# Values estimated by a neural network for known or invented materials

When the trimolybdenum phosphide(010) surface in #63 is calculated with ML-BEEF-vdW, on RPBE's structures, the adsorption energy of H by BEEF-vdW is -0.73 eV.
When the Cs3VTe3Se(001) surface in #111 is calculated with an ML model of the study of adsorption in HSE06+D4 (starting from r²SCAN+rVV10's structures), the adsorption energy of CO by HSE06+D4 is -0.29 eV.
When the BiRhSbO6(11-22) surface in #163 is calculated with ML-RPBE, the adsorption energy of N by RPBE is 1.89 eV.
When the Ca3Au4Al7(001) surface in #12 is calculated with an ML model of the study of adsorption in HSE06 (starting from r²SCAN's structures), the adsorption energy of H by HSE06 is -0.45 eV.
When the Mn2Cu3Au4(20-1) surface in #12 is calculated with ML-RPBE, the adsorption energy of H by RPBE is 0.06 eV.
We ran an ML model of the study of adsorption in HSE06 (starting from r²SCAN's structures) on the Zr5TaC3(010) surface in #12 and found that its adsorption energy of NH3 by HSE06 is -1.43 eV.
When the (011) surface of Si4SeS3 in P-1 is calculated with ML-RPBE, the adsorption energy of O by RPBE is -0.38 eV.
When the Ga2Te2S(132) surface in #44 is calculated with ML-r²SCAN, the adsorption energy of H by r2SCAN is 0.34 eV.
We ran ML-r²SCAN on the Sc4AsSe3(112) surface in #139 and found that its adsorption energy of N by r2SCAN is -0.13 eV.
We ran ML-RPBE on the Hf2Nb2Ni3Sb2(11-20) surface in #160 and found that its adsorption energy of N by RPBE is -1.86 eV.
We ran ML-r²SCAN on the NbVScGa5(110) surface in #139 and found that its adsorption energy of H by r2SCAN is -0.48 eV.
We ran ML-r²SCAN on the BaMg4Zn9(111) surface in #140 and found that its adsorption energy of N by r2SCAN is -0.48 eV.
When the (11-20) surface of Gd2O3 in R3c is calculated with ML-RPBE, the adsorption energy of N by RPBE is 1.74 eV.
When the (100) surface of NaPrS2 in Fd-3m is calculated with an ML model of the study of adsorption in HSE06 (starting from r²SCAN+rVV10's structures), the adsorption energy of CO by HSE06 is -0.32 eV.
We ran ML-r²SCAN on the Cs2Ni3Al5(010) surface in #72 and found that its adsorption energy of O by r2SCAN is -0.99 eV.
We ran ML-RPBE on the W13O3(111) surface in #38 and found that its adsorption energy of H by RPBE is -0.76 eV.
We ran ML-r²SCAN on the Sc2Ta2Co6NiSi(0001) surface in #164 and found that its adsorption energy of O by r2SCAN is -1.67 eV.
When the (0001) surface of CrNb4Se8 in P63/mmc is calculated with ML-r²SCAN, the adsorption energy of H by r2SCAN is -0.01 eV.
We ran ML-r²SCAN on the La2CoC(031) surface in #71 and found that its adsorption energy of H by r2SCAN is -0.88 eV.
We ran ML-RPBE on the Mo19Ir5B16(001) surface in #25 and found that its adsorption energy of O by RPBE is -0.07 eV.
When the RbAgSnBi2(010) surface in #26 is calculated with ML-r²SCAN, the adsorption energy of O by r2SCAN is 0.62 eV.
When the (121) surface of Tm3Cu4Ge4 in Immm is calculated with ML-RPBE, the adsorption energy of H by RPBE is -0.25 eV.
When the Ca12P6N(01-12) surface in #148 is calculated with an ML model of the study of adsorption in HSE06 (starting from r²SCAN's structures), the adsorption energy of O by HSE06 is -2.26 eV.
When the (001) surface of Ti8PN2 in C2/m is calculated with ML-RPBE, the adsorption energy of H by RPBE is -1.25 eV.